This document contains no calculations or measurements, only machine-learned estimates of what each named method would give. Some random noise has been added.

Evaluating the incremental interstitial binding energy for Si containing a single O interstitial attached to a vacancy whose nearest neighbours include one Bi (remark: all defects neutral) with surrogate HSE06 gives 1.8 eV.
We report the surrogate HSE06 pairing energy (isolated neutral defects minus neutral pair, positive if bound) for a defect pair in Ge with a single Fe atom replacing Ge next to the Ru_i defect as 1.9 eV.
The surrogate HSE06 data give the trap binding energy (last interstitial only, all species neutral, positive if trapped) for a single B interstitial bound to a vacancy whose nearest neighbours include three Zn in germanium as about 2.59 eV.
Surrogate HSE06 defect-pair binding energy (all species neutral, positive for attraction) for Si with Br at a site normally held by Si sitting right next to the Be_Si substitutional defect: 2.3 eV.
Next is the 1NN complex of In at a site normally held by Ge with one Br atom in place of a host Si atom in SiGe, where surrogate HSE06 puts the neutral binding energy (referenced to the two isolated neutral defects, positive if pairing is favoured) at 2.04 eV.
We report the surrogate HSE06 sequential binding energy (energy with which the preformed neutral cluster holds one further neutral interstitial) for the defect in germanium made by adding an extra O atom between lattice sites to a vacancy decorated with three Se on adjacent substitutional sites as about 0.73 eV.
When a pair of adjacent defects in SiGe (F-43m) comprising the F_i defect and one H atom in place of a host Ge atom (remark: all defects neutral) is treated with surrogate HSE06, the binding energy is 2.41 eV.
For Si (Fd-3m) with an extra Cu atom between lattice sites sitting right next to one In atom in place of a host Si atom, we find the surrogate HSE06 neutral-pair binding energy to be 1.20 eV.
The interstitial trapping energy for the complex formed when F at an interstitial site joins a vacancy with two As on neighbouring lattice sites in germanium (remark: all defects neutral), according to surrogate HSE06, is about 1.9 eV.
The surrogate HSE06 data give the binding energy of the added interstitial for interstitial Hf bound to the Si3V complex in Ge (remark: all defects neutral) as 3.7 eV.
For an interstitial Cl atom trapped by a single As4V defect in silicon, the surrogate HSE06 interstitial detachment energy (cost of moving the added interstitial far from the cluster, all species neutral) is 0.96 eV.
We report the surrogate HSE06 binding energy (neutral pair relative to its separate neutral parts, positive if bound) for the nearest-neighbour pair of the Nb_Ge substitutional defect and a substitutional Nb atom in germanium as about 0.8 eV.
Result for an extra Au atom between lattice sites held at a vacancy decorated with two Ga on adjacent substitutional sites in germanium (remark: all defects neutral), surrogate HSE06 level, incremental interstitial binding energy: 4.9 eV.
In this work, the neutral-state binding energy for a complex of Na occupying one Ge site and the Sr_Ge substitutional defect at nearest-neighbour separation in SiGe (F-43m) at the surrogate HSE06 level is 2.7 eV.
Modelling interstitial Fe and the Cl_i defect in adjacent positions in the Ge (Fd-3m) lattice with surrogate HSE06, one finds that the pairing energy (isolated neutral defects minus neutral pair, positive if bound) is about 0.9 eV.
If you need the sequential binding energy (energy with which the preformed neutral cluster holds one further neutral interstitial) for a vacancy with one Se on neighbouring lattice sites in germanium with Co at an interstitial site attached, surrogate HSE06 gives 3.28 eV.
The neutral-state binding energy for As occupying one Si site and Cr on the Si sublattice in adjacent positions in the SiGe lattice, according to surrogate HSE06, is 1.97 eV.
The surrogate HSE06 number for the complex binding energy (sum of the two neutral formation energies minus that of the neutral pair) of a complex of the Be-on-Ge substitution and Sn substituting for Ge at nearest-neighbour separation in SiGe, ordered as zinc blende (the real alloy is random) is about 0.4 eV.
